Estimates, from a fitted model

Table. ML-estimated energy gap [electron volts].
GdO3SrZn is 4.26
ZnH2Mo1.8S0.2O8 is 3.58
Ba2Sb2O7 is 3.83
NaNbN2O8 is 3.61
SrPd3S0.4O3.6 is 0.29
AlCdSbO is 0.96
Bi1.7Er0.3Se3 is 0.45
Li2NaCdS3H is 3.38